At the ML-DFT-r2SCAN level, Zn6Cu2Bi4PtAu (C2, No. 5) shows a bulk modulus divided by modulus of rigidity of 3.49.
At the ML-DFT-r2SCAN level, Ti2Cu7C (P-6m2, No. 187) shows a maximum local magnetic moment of 0.345 Bohr magnetons.
According to ML-DFT-r2SCAN, Hf8C5Ba3 (R-3m) has a dip reflectivity R_dip of 31.2 %.
At the ML-DFT-r2SCAN level, CaYO(AcO3) (Ccc2, No. 37) shows an elastic stiffness constant C33 of 193 GPa.
At the ML-DFT-r2SCAN level, Lu4Ge3O12 (P-1, No. 2) (evaluated at temperature T = 300 K) shows a LTC along the c-axis of 3.7 W/mK.
At the ML-DFT-r2SCAN level, Ac5Ce3S8 (R-3m, No. 166) shows an elastic stiffness constant C33 of 107 GPa.
At the ML-DFT-r2SCAN level, Y6GeP2Se3 (C2/m, No. 12) shows a bulk modulus divided by modulus of rigidity of 1.48.
According to ML-r2SCAN+rVV10, InTa2 (Cm, No. 8) has a Poisson ratio (ν) of 0.308.
At the ML-DFT-r2SCAN level, Ca3Ag2Ga4 (C2/m) shows a v_m of 2.76 km s⁻¹.
According to ML-r2SCAN+rVV10, a film of PrH2(111) on bcc W(100) has a contact potential difference Φ(PrH2) − Φ(W) of -1.54 eV.
At the ML-r2SCAN shifted to the HSE06 gap+SOC level, RbNaSbPRuPb (P21, No. 4) shows a long-wavelength refractive index of 3.78.
According to ML-r2SCAN+U, Ca3Co2Ge4O14 (C2/c, No. 15) has a VB1–VB2 splitting in the spin channel of the VBM of 0.005 eV.